ML estimates (not first-principles results)

NaRu2O5 in C2/m; ML-r2SCAN+U; estimated band gap 0.07 eV
SeOF2 in Pca21; ML-r2SCAN meta-GGA; mean electron effective mass 1.91 m_e
(100)-oriented TiW2Re surface in Immm; an ML model of the study of adsorption in HSE06 (starting from r2SCAN+rVV10's structures); adsorption energy of O by HSE06 -2.28 eV
VP4 on α-Ga2O3(0001); ML-r2SCAN with HSE06 band edges (remark: this method failed a lab check); electron barrier 1.39 eV
Cu2GaAlSe4 in I-42m, Si on Al's site; ML-HSE06 hybrid DFT (remark: further charges may be stable); transition level above valence band (+1/0) 1.38 eV
(30-34)-oriented Ca5Bi3 surface in P63/mcm; ML-r2SCAN meta-GGA; work function 3.16 eV
(001)-oriented CaFe2O4-type NaRu2O4 surface; ML-r2SCAN meta-GGA; work function 4.29 eV
double-layer Ta2PtSe6; ML-r2SCAN+rVV10 (remark: this method failed a lab check); work of separation 0.343 J/m²
NaYCr2O8 in P-1; ML-r2SCAN meta-GGA; static dielectric constant 9.8
K2Ba(SO4)2 in R-3m; ML-GW (G0W0@r2SCAN); estimated band gap 9.64 eV
CsCd(CO3)F in P-1; ML-HSE06 hybrid DFT; electronic permittivity 2.53
N0.78Zr0.12B0.1 glass; ML-r2SCAN meta-GGA (remark: a learned potential made the glass; the modulus is about 15% above a fully relaxed glass's); Young's modulus 71 GPa